Estimates, from a fitted model

Columns: ML-estimated highest Raman-active frequency [meV]; ML-estimated volume per atom V₀ [Å³]; ML-estimated thermal conductivity [W/(cm K)]; ML-estimated heat of formation [eV atom⁻¹]
TiFeBi0.83Nd0.17PbO6: 88.3, 12.83, 0.0162, -2.06
SeCl1.96I0.04: 47.5, 29.1, 0.0112, -0.34
gallium tin telluride GaSnTe (R-3m, #166): 31.1, 30.7, 0.065, -0.37
BC16Cl12F24NaO4: 214, 16.04, 0.0131, -1.18
lithium cadmium bromide Li3Cd2Br7: 33.8, 25.8, 0.0074, -1.43
Na2Cu(WO4)2 (P-1, #2): 118, 12.54, 0.0254, -2.06
GaTe8Rh4: 28.4, 23.0, 0.0212, -0.47
TlCl3: 40.9, 28.7, 0.0077, -0.82
potassium palladium nitride K2PdN2: 132, 19.81, 0.0323, -0.20
TiFeBiPbS6: 47.3, 21.7, 0.0077, -0.74
mercury carbide Hg2C6: 260, 15.74, 0.270, 0.50
Sr2Fe0.47Ni0.49Ag0.01Te0.94O6: 93.9, 12.50, 0.0263, -2.30
rhodium boride Rh2B: 64.6, 11.39, 0.200, -0.26
ZnSe2I: 30.4, 29.4, 0.0128, -0.45
lanthanum germanide LaGe6: 29.4, 20.8, 0.179, -0.28
aluminum gallium oxide Al1.88Ga0.12O3: 102, 8.75, 0.129, -3.41
TbGdO3: 74.8, 14.40, 0.0225, -3.82
SrS3CH2F (C2/m, #12): 337, 16.46, 0.0111, -1.11
ytterbium europium vanadium oxide Yb0.999Eu0.001VO4 (I41/amd, #141): 112, 12.86, 0.0440, -3.14
Ba3Tb2S3O15: 142, 14.17, 0.0185, -2.84
europium bismuth oxide EuBiO3: 68.7, 15.19, 0.0274, -2.44
NiAs6Pb4S14: 50.2, 23.1, 0.0072, -0.32
GdCuAgSbF11: 83.0, 14.47, 0.0095, -2.62
gallium nickel oxide Ga2Ni2O5 (P42/m, #84): 87.2, 9.97, 0.069, -1.80
potassium hexafluorostannate(IV) (K2SnF6): 71.4, 15.23, 0.0262, -2.98
silver iridium iodide AgIr3I: 28.0, 18.80, 0.090, 0.10
NiGeF6 (R-3, #148): 80.8, 11.80, 0.0479, -2.53
GeGa2O5 (P-1, #2): 114, 10.92, 0.081, -2.16
copper gallium oxide CuGaO3: 89.6, 10.83, 0.078, -1.42
P2NiCr4O12: 133, 10.62, 0.050, -2.35
Tl3SbO3: 70.3, 21.2, 0.0082, -0.96
potassium rhodium carbide KRhC2: 231, 20.4, 0.084, 0.08